A fitted model's guesses:

According to ML-RPBE, the (102) facet of Fe5 Mn1 P1 Si1 in P4/mmm has an adsorption energy of C by RPBE of 1.66 eV.
According to an ML model of the study of adsorption in HSE06 (starting from r2SCAN's structures), the (100) facet of yttrium rhodium oxide (Y$_3$RhO$_6$) in Cmc2$_1$ has an adsorption energy of F by HSE06 of -0.86 eV.
At the ML-RPBE level, the (110) facet of rhodium copper silicide (Rh$_3$CuSi$_4$) in I4/mmm shows an adsorption energy of H by RPBE of -0.11 eV.
At the ML model of the study of adsorption in HSE06+D4 (starting from r2SCAN's structures) level, the (110) facet of F12 Mg2 Sc1 Ti1 V2 in P4$_2$/mnm shows an adsorption energy of CO by HSE06+D4 of -1.08 eV.
At the ML model of the study of adsorption in HSE06 (starting from r2SCAN's structures) level, the (111) facet of magnesium nickel antimonide (Mg$_3$Ni$_{20}$Sb$_6$) in Fm$\bar{3}$m shows an adsorption energy of H by HSE06 of -0.82 eV.
At the ML model of the study of adsorption in HSE06 (starting from r2SCAN's structures) level, the (100) facet of Cu3 La3 Rh4 Y1 Zn6 in Amm2 shows an adsorption energy of H by HSE06 of -0.65 eV.
According to ML-BEEF-vdW, on RPBE's structures, the (10-14) surface of AgAsSe2 in R-3m has an adsorption energy of H by BEEF-vdW of 0.49 eV.
At the ML-RPBE level, the (20$\bar{2}$1) facet of Ca$_2$Zn$_6$Ga$_3$ intermetallic in P$\bar{6}$2m shows an adsorption energy of O by RPBE of -1.12 eV.